Surrogate-model predictions

compound	method	remark	result
Na2HgO2(001) (I4/mmm) with a Sr3BiN(110) (Pm-3m) overlayer	surrogate r2SCAN+rVV10	-	ideal work of separation (W_sep) 0.68 J m⁻²
TlF3(010) (Pnma) with a Cr(100) (Im-3m) overlayer	surrogate r2SCAN+rVV10	this method failed a lab check: work of separation	ideal work of separation (W_sep) 5.62 J m⁻²
Pm-3m LuPd(110) on Pm-3m ZrRu(100)	surrogate r2SCAN+rVV10	-	ideal work of separation (W_sep) 4.06 J m⁻²
Ru(10-10) (P63/mmc) with a LaGa2(0001) (P6/mmm) overlayer	surrogate r2SCAN+rVV10	-	ideal work of separation (W_sep) 3.89 J m⁻²
Ta4N5(100) (I4/m) with a TaB(001) (Cmcm) overlayer	surrogate r2SCAN+rVV10	-	ideal work of separation (W_sep) 3.74 J m⁻²
Pm-3m MgPd(110) on Pm-3m TbZn(110)	surrogate r2SCAN+rVV10	-	ideal work of separation (W_sep) 2.28 J m⁻²
Rb2S(111) (Fm-3m) with a W5Si3(101) (I4/mcm) overlayer	surrogate r2SCAN+rVV10	this method failed a lab check: work of separation	ideal work of separation (W_sep) 0.74 J m⁻²
K(110) (Im-3m) with a CoAl(110) (Pm-3m) overlayer	surrogate r2SCAN+rVV10	-	ideal work of separation (W_sep) 1.06 J m⁻²
SrBi2Ta2O9(100) (Cmc21) with a Pd3Te2(010) (Cmcm) overlayer	surrogate r2SCAN+rVV10	this method failed a lab check: work of separation	ideal work of separation (W_sep) 0.91 J m⁻²
P-3m1 HfS2(0001) on R-3m Tl2O(0001)	surrogate r2SCAN+rVV10	-	ideal work of separation (W_sep) 0.37 J m⁻²
MgV2O6(10-1) (C2/m) with a Th(100) (Fm-3m) overlayer	surrogate r2SCAN+rVV10	this method failed a lab check: work of separation	ideal work of separation (W_sep) 3.63 J m⁻²
ZnWO4(110) (P2/c) with a CaF2(111) (Fm-3m) overlayer	surrogate r2SCAN+rVV10	-	ideal work of separation (W_sep) 0.8 J m⁻²
Cr3Si(110) (Pm-3n) with a TaMoN(001) (P4/nmm) overlayer	surrogate r2SCAN+rVV10	-	ideal work of separation (W_sep) 3.34 J m⁻²
V3Ge(110) (Pm-3n) with a NiS(02-21) (R3m) overlayer	surrogate r2SCAN+rVV10	-	ideal work of separation (W_sep) 4.39 J m⁻²
Zn2SnO4(001) (Imma) [spinel (100)] with a Mo2GaC(10-10) (P63/mmc) overlayer	surrogate r2SCAN+rVV10	this method failed a lab check: work of separation	ideal work of separation (W_sep) 1.41 J m⁻²
interface between TiAl(101) and Si2N2O(010) (sinoite structure)	surrogate r2SCAN+rVV10	this method failed its lab check	separation work 2.57 J m⁻²